Wherever a method is named below, the value is a machine-learned estimate of what it would give, not a calculation or measurement. Some random noise has been added.

Going by estimated HSE06, the total binding energy (fully separated minus clustered, neutral charge states throughout) for the dopant-decorated vacancy C4V in diamond-cubic Ge should be 0.8 eV.
For reference, the estimated HSE06 association energy for neutral pair from neutral constituents (isolated defects minus complex) for the Pd–Zn complex (Pd$_\text{Si}$–Zn$_\text{Si}$) in diamond cubic elemental silicon is about 0.6 eV.
Estimated r²SCAN+rVV10 work of separation (relaxed separated slabs minus the joined interface, per unit area, with the impurity on its preferred side) for Nb (110) in contact with TiN (110) across an interface containing an amount of aluminum equivalent to 0.18 ML (remark: this method has passed no lab check, and failed one on pairs that react): 3.74 J m-2.
For an extra boron atom between lattice sites attached to the dopant-decorated vacancy Ga3V in diamond cubic Si (Fd-3m), the attachment energy (one extra neutral interstitial joining a neutral cluster, positive if bound) at the estimated HSE06 level of theory is 4.8 eV.
The trap binding energy (last interstitial only, all species neutral, positive if trapped) obtained with estimated HSE06 for the complex formed when a single manganese interstitial joins a vacancy with four Sn on neighbouring lattice sites in Si-I is 2.0 eV.
For the binding energy (positive if they attract) (between neutral defects) of the Mo_i–Al_Zr pair in ZrSiO4 (I41/amd, no. 141), estimated HSE06 yields about 5.7 eV.
